Estimates for ideal, clean interfaces

orthorhombic Ca2Ge(001)/tetragonal SrO2(001) interface; ML-estimated r2SCAN+rVV10; ideal work of separation: 1.5 J m-2
fcc Al(100)/cubic Co2MnSi(111) interface; ML-estimated r2SCAN+rVV10; ideal work of separation: 4.3 J m-2
hexagonal Zr(0001)/orthorhombic GeAsSe(001) interface; ML-estimated r2SCAN+rVV10 (remark: this method failed a lab check: work of separation); ideal work of separation: 2.5 J m-2
α-MoGe2(001)/hexagonal LiO(0001) interface; ML-estimated r2SCAN+rVV10 (remark: this method failed a lab check: work of separation); ideal work of separation: 1 J m-2
Fm-3m Au(100) on Fm-3m Cu(100); ML-estimated r2SCAN+rVV10; ideal work of separation: 3.1 J m-2
cubic Ir(110)/hexagonal TaB2(10-11) interface; ML-estimated r2SCAN+rVV10; ideal work of separation: 4.5 J m-2
tetragonal VNi3(112)/cubic Na2Se(111) interface; ML-estimated r2SCAN+rVV10 (remark: this method failed a lab check: work of separation); ideal work of separation: 0.9 J m-2
δ-Ni2Si(001)/tetragonal InBi(001) interface; ML-estimated r2SCAN+rVV10; ideal work of separation: 1.4 J m-2
hexagonal MnTe(10-12)/tetragonal Ca3BN3(110) interface; ML-estimated r2SCAN+rVV10; ideal work of separation: 0.9 J m-2
tetragonal Zr3Te(100)/orthorhombic ScGe2(010) interface; ML-estimated r2SCAN+rVV10; ideal work of separation: 2.9 J m-2
P63/mmc MoTe2(0001) on P63/mmc Na3P(0001); ML-estimated r2SCAN+rVV10; ideal work of separation: 0.4 J m-2
tetragonal Sn(110)/CsCl-type LiTl(111) interface; ML-estimated r2SCAN+rVV10; ideal work of separation: 1.3 J m-2
R-3m KNdS2(10-14) on P63/mmc Li3As(10-11); ML-estimated r2SCAN+rVV10; ideal work of separation: 0.8 J m-2
hexagonal LaGa2(0001)/γ′-Cu3Al(001) interface; ML-estimated r2SCAN+rVV10; ideal work of separation: 2.6 J m-2
cubic LaS(100)/tetragonal Zr2Si(211) interface; ML-estimated r2SCAN+rVV10; ideal work of separation: 1.6 J m-2
P-6m2 MoC(10-10) on Cmcm CaTi2O4(010); ML-estimated r2SCAN+rVV10; ideal work of separation: 2.7 J m-2
P21/c LaTaO4(100) on I4/mcm TlInSe2(110); ML-estimated r2SCAN+rVV10; ideal work of separation: 0.8 J m-2
Ti(0001) coating on Mn5Si3-type Ti5Si3(10−10); ML-estimated r2SCAN+rVV10 (remark: this method has passed no lab check, and failed one on pairs that react); ideal work of separation: 4.3 J m-2
Cmcm BaPd(010) on Pa-3 MgTe2(100); ML-estimated r2SCAN+rVV10 (remark: this method failed a lab check: work of separation); ideal work of separation: 1.6 J m-2
Fm-3m NbC(100) on P42/mnm V8N(100); ML-estimated r2SCAN+rVV10; ideal work of separation: 4.3 J m-2
Y(0001) coating on monazite-type LaPO4(001); ML-estimated r2SCAN+rVV10 (remark: this method failed a lab check: a work of adhesion's change between two substrates); ideal work of separation: 1.4 J m-2
monoclinic Co2Al9(101)/rhombohedral GeSb2Te4(0001) interface; ML-estimated r2SCAN+rVV10 (remark: this method failed a lab check: work of separation); ideal work of separation: 1.1 J m-2
cubic VH2(111)/hexagonal Tc(10-11) interface; ML-estimated r2SCAN+rVV10; ideal work of separation: 4.3 J m-2
marcasite-type NiSb2(110)/tetragonal CoSn2(101) interface; ML-estimated r2SCAN+rVV10; ideal work of separation: 1.7 J m-2
enargite Cu3AsS4(010)/rhombohedral RbSmO2(0001) interface; ML-estimated r2SCAN+rVV10; ideal work of separation: 0.4 J m-2
P63/mmc Re(10-11) on R-3m NaLuS2(10-14); ML-estimated r2SCAN+rVV10 (remark: this method failed a lab check: work of separation); ideal work of separation: 1.4 J m-2
orthorhombic PdGe(111)/tetragonal Si3Ge(210) [diamond structure (310)] interface; ML-estimated r2SCAN+rVV10 (remark: this method failed a lab check: work of separation); ideal work of separation: 2.1 J m-2
Al(111) coating on Ga2O3(11−20) (corundum type); ML-estimated r2SCAN+rVV10 (remark: this method failed a lab check: a work of adhesion's change between two substrates); ideal work of separation: 1.8 J m-2
rock-salt NdTe(100)/cubic Nb3Ge(100) interface; ML-estimated r2SCAN+rVV10; ideal work of separation: 1.9 J m-2
hexagonal MoTe2(0001)/rhombohedral NaRhO2(0001) interface; ML-estimated r2SCAN+rVV10; ideal work of separation: 0.6 J m-2
TiN(001) on W2C(101) (ζ-Fe2N structure); ML-estimated r2SCAN+rVV10 (remark: this method has passed no lab check, and failed one on pairs that react); ideal work of separation: 3.1 J m-2
Pt3Sn(111) coating on Ta-terminated aluminium diboride-type TaB2(0001); ML-estimated r2SCAN+rVV10 (remark: this method has passed no lab check, and failed one on pairs that react); ideal work of separation: 4.7 J m-2